1. Zn3Zr2TiN6 [P31m]: ML-r2SCANh optical permittivity ε_opt 7.93
2. K2Li4Mg2CoCl12 [No. 65]: ML-HSE optical permittivity ε_opt 2.75
3. Ba2SeF2 [No. 139]: ML-r²SCAN ion-clamped dielectric constant (r²SCAN) 3.73
4. Li3Ti6Cr2As3O21 [No. 2]: ML-HSE optical permittivity ε_opt 4.24
5. antimony(V) oxide [No. 19]: ML-r²SCAN optical permittivity ε_opt 3.89
6. CuAl3O5 [No. 164]: ML-HSE optical permittivity ε_opt 3.51
7. InAlSnO5 [No. 55]: ML-HSE optical permittivity ε_opt 3.54
8. Ba3SrRuIrO9 [No. 4]: ML-HSE optical permittivity ε_opt 4.93
9. BeGeAsP [No. 9]: ML-r²SCAN optical permittivity ε_opt 10.4
10. CaSmTiVO6 [No. 4]: ML-HSE06, on the structure from r2SCAN+U optical permittivity ε_opt 5.03
11. ZnYBS4 [Imma]: ML-HSE optical permittivity ε_opt 5.90
12. ZnV2Sb2O8(OH)2 [P21/c]: ML-HSE06, on the structure from r2SCAN+U optical dielectric constant ε∞ calculated with HSE06 4.05
13. Li5Mg3Si9As15P6 [No. 6]: ML-r2SCANh optical permittivity ε_opt 8.4
14. Ca3(BO3)As [P63/mmc]: ML-HSE optical permittivity ε_opt 4.55
15. Ca3BiPbO8 [No. 109]: ML-r2SCANh optical permittivity ε_opt 4.33
16. ordered K0.75Rb0.25YS2 [No. 5]: ML-r²SCAN optical permittivity ε_opt 4.50